Machine-learning estimates, not calculations

hexagonal WC(10-10)/orthorhombic RuB2(100) interface by surrogate r²SCAN+rVV10 → interfacial work of separation 4.33 J/m^2
tetragonal Ga2Te5(100)/trigonal CaI2(0001) interface by surrogate r²SCAN+rVV10 → interfacial work of separation 0.17 J/m^2
bcc Na(111)/monoclinic SrGa4O7(110) interface by surrogate r²SCAN+rVV10 (remark: this method failed a lab check: work of separation) → interfacial work of separation 1.47 J/m^2
tetragonal MoSi2(001)/trigonal SiTe2(0001) interface by surrogate r²SCAN+rVV10 → interfacial work of separation 1.08 J/m^2
hexagonal Pt2Si3(10-10)/tetragonal SmSF(001) interface by surrogate r²SCAN+rVV10 (remark: this method failed a lab check: work of separation) → interfacial work of separation 0.99 J/m^2
Co2Si-structured Ni2Si(101) with a Pd(111) overlayer by surrogate r²SCAN+rVV10 (remark: this method has passed no lab check, and failed one on pairs that react) → interfacial work of separation 4.24 J/m^2
Sr(001) on NbN(001) (rock salt structure) by surrogate r²SCAN+rVV10 (remark: this method has passed no lab check, and failed one on pairs that react) → interfacial work of separation 1.17 J/m^2
monoclinic Ni3Sn4(20-1)/rhombohedral RbSmO2(10-14) interface by surrogate r²SCAN+rVV10 (remark: this method failed a lab check: work of separation) → interfacial work of separation 0.88 J/m^2
rosiaite-type PbSb2O6(11-20)/hexagonal K3Bi(0001) interface by surrogate r²SCAN+rVV10 → interfacial work of separation 0.97 J/m^2
stannite Cu2CdSnTe4(001)/cubic FeSi(100) interface by surrogate r²SCAN+rVV10 → interfacial work of separation 1.74 J/m^2
Fm-3m Au(111) on R-3m RbErO2(10-14) by surrogate r²SCAN+rVV10 (remark: this method failed a lab check: work of separation) → interfacial work of separation 0.77 J/m^2
tetragonal Zr3Te(100)/orthorhombic Pd3B(001) interface by surrogate r²SCAN+rVV10 → interfacial work of separation 3.26 J/m^2